Estimates for ideal, clean interfaces

crystal & theory & remark & result \\
\hline
cubic ThGe(100) grown on tetragonal FePt(001) & ML-predicted r²SCAN+rVV10 & - & ideal work of separation (W_sep) 3.48 J m⁻² \\
hexagonal TaB2(0001) grown on cubic ZrO2(111) & ML-predicted r²SCAN+rVV10 & this method failed a lab check: work of separation & ideal work of separation (W_sep) 2.01 J m⁻² \\
tetragonal Hf2Si(211) grown on orthorhombic YSi(001) & ML-predicted r²SCAN+rVV10 & - & ideal work of separation (W_sep) 2.35 J m⁻² \\
orthorhombic K2Se3(110) grown on orthorhombic AlGaN2(010) [wurtzite (10-10)] & ML-predicted r²SCAN+rVV10 & - & ideal work of separation (W_sep) 0.63 J m⁻² \\
P4/nmm PbClF(001) on Fm-3m LiI(100) & ML-predicted r²SCAN+rVV10 & - & ideal work of separation (W_sep) 0.6 J m⁻² \\
W(111) (Im-3m) grown on cubic Nb3Sn(111) & ML-predicted r²SCAN+rVV10 & - & ideal work of separation (W_sep) 5.87 J m⁻² \\
TiSi2(010) (Cmcm) grown on hexagonal WB2(0001) & ML-predicted r²SCAN+rVV10 & - & ideal work of separation (W_sep) 5.29 J m⁻² \\
cubic NbIr3(100) grown on cubic ScN(100) & ML-predicted r²SCAN+rVV10 & this method failed a lab check: work of separation & ideal work of separation (W_sep) 2.74 J m⁻² \\
Pm-3m HfIr3(100) on Pa-3 CuS2(100) & ML-predicted r²SCAN+rVV10 & - & ideal work of separation (W_sep) 3.58 J m⁻² \\
Pm-3m LaZn(111) on Cmc21 Al4CO4(110) & ML-predicted r²SCAN+rVV10 & this method failed a lab check: work of separation & ideal work of separation (W_sep) 1.87 J m⁻² \\
hexagonal MoP(0001) grown on hexagonal YSi2(10-10) & ML-predicted r²SCAN+rVV10 & - & ideal work of separation (W_sep) 4.46 J m⁻² \\
hexagonal MgB2(10-11) grown on tetragonal Hf3Si2(110) & ML-predicted r²SCAN+rVV10 & - & ideal work of separation (W_sep) 3.98 J m⁻² \\
orthorhombic NiGe(101) grown on monoclinic Zn2V2O7(110) & ML-predicted r²SCAN+rVV10 & this method failed a lab check: work of separation & ideal work of separation (W_sep) 1.23 J m⁻² \\
cubic CsF(100) grown on tetragonal AgIn5Se8(001) & ML-predicted r²SCAN+rVV10 & - & ideal work of separation (W_sep) 0.32 J m⁻² \\
hexagonal Ti(10-10) grown on tetragonal Ag2BaGeS4(001) & ML-predicted r²SCAN+rVV10 & this method failed a lab check: work of separation & ideal work of separation (W_sep) 2.97 J m⁻² \\
hexagonal Dy(10-10) grown on tetragonal Zr3GeO8(001) & ML-predicted r²SCAN+rVV10 & this method failed a lab check: work of separation & ideal work of separation (W_sep) 3.16 J m⁻² \\
Pm-3m LaPb3(100) on Fd-3m LaRu2(100) & ML-predicted r²SCAN+rVV10 & - & ideal work of separation (W_sep) 2.01 J m⁻² \\
Sn(100)/NbC(110) & ML-predicted r²SCAN+rVV10 & this method has passed no lab check, and failed one on pairs that react & separation work 2.27 J m⁻² \\
monoclinic CoGe(100) grown on orthorhombic MgNb2O6(100) & ML-predicted r²SCAN+rVV10 & this method failed a lab check: work of separation & ideal work of separation (W_sep) 0.82 J m⁻² \\
hexagonal Nb3Se4(10-10) grown on triclinic HfZrO4(101) [baddeleyite (-101)] & ML-predicted r²SCAN+rVV10 & this method failed a lab check: work of separation & ideal work of separation (W_sep) 1.27 J m⁻² \\
tetragonal CuGaS2(101) grown on cubic SiGe(110) & ML-predicted r²SCAN+rVV10 & - & ideal work of separation (W_sep) 1.28 J m⁻² \\
orthorhombic TaNi3(010) grown on hexagonal GaS(0001) & ML-predicted r²SCAN+rVV10 & this method failed a lab check: work of separation & ideal work of separation (W_sep) 1.67 J m⁻² \\
tetragonal WSi2(110) grown on cubic Ta(111) & ML-predicted r²SCAN+rVV10 & - & ideal work of separation (W_sep) 4.61 J m⁻² \\
cubic LaPt2(110) grown on hexagonal MnAs(10-10) & ML-predicted r²SCAN+rVV10 & - & ideal work of separation (W_sep) 2.14 J m⁻² \\